Throughout this document, values are a machine-learned model's estimates of what the named functional would produce, not calculations or measurements. Some random noise has been added.

The neutral-pair binding energy that ML-HSE06 assigns to Li on the Al sublattice next to a single Ni interstitial in Al2O3 (C2/m) is about 6.9 eV.
For the interstitial trapping energy (energy before capture minus energy after, neutral charge states throughout) of a single Si3V defect in Ge (Fd-3m) with one Cl atom in an interstitial position attached, ML-HSE06 yields 2.52 eV.
The ML-HSE06 result for the incremental interstitial binding energy of Ni at an interstitial site held at a monovacancy with four Sn substituted in its first shell in Si (remark: all defects neutral) is 1.2 eV.
Within the ML-HSE06 approximation, the pairwise binding energy for Sb on the Ge sublattice paired with a single Pt atom replacing Ge at nearest-neighbour distance in SiGe (F-43m) (remark: all defects neutral) takes the value about 1.1 eV.
The binding energy (separated minus paired, all defects neutral) for Ga on the Mo sublattice as a nearest neighbour of the Zn adatom in monolayer MoSe2, according to ML-HSE06, is 2.14 eV.
The table lists the ML-HSE06 pair dissociation energy (energy needed to split the neutral pair into isolated neutral defects) for a single H interstitial and one N atom in place of a host As atom on neighbouring sites in zinc-blende BAs as 2.5 eV.
Method: ML-HSE06; property: binding energy (cost of moving the two defects far apart, all species neutral); structure: the Zn vacancy immediately neighbouring substitutional Mn on the Zn site in ZnS; value: 3.5 eV.
The ML-r2SCAN number for the dopant segregation energy (best interface site relative to the semiconductor interior, negative if the interface is preferred) of amorphous Al0.6Nd0.4O1.5 on Si(001) with interstitial Li at the interface (remark: an idealized interface; a learned potential made the glass) is -1.7 eV.
Next is the Hf(0001)/Ta2C(01-11) (anti-CdI2 structure) junction incorporating 8.6 Al atoms per square nanometre (remark: not checked against measurements), where ML-r2SCAN puts the interfacial work of separation at 3.53 J/m2.
In the case of the Cu interstitial in the first coordination shell of the S_As substitutional defect in AlAs (F-43m), the binding energy (cost of moving the two defects far apart, all species neutral) from ML-HSE06 is about -0.2 eV.
In the ML-r2SCAN description of substitutional Te on the Si site at the interface of Y5Sn3 on Si(001) (remark: an idealized interface), the interface segregation energy is -2.5 eV.
The ML-HSE06 neutral-pair binding energy (positive when the pair is more stable than its separate neutral parts) for a defect pair in germanium with substitutional La on the Ge site next to the Hf-on-Ge substitution is 2.4 eV.
The predicted segregation energy (dopant energy at the best interface site minus that inside the semiconductor) for an interstitial Na atom at the interface of NiSb on Si(001) (remark: an idealized interface), using ML-r2SCAN, is -1.9 eV.
Property: neutral-interstitial binding energy; system: a single Ta interstitial added to a dopant-vacancy complex of composition C4V in Si; ML-HSE06 value: 3.9 eV.
In the ML-r2SCAN description of an interstitial Cu atom at the interface of Si(111) with an overlayer of Y5Ge3 (remark: an idealized interface), the interfacial dopant segregation energy is -2.4 eV.
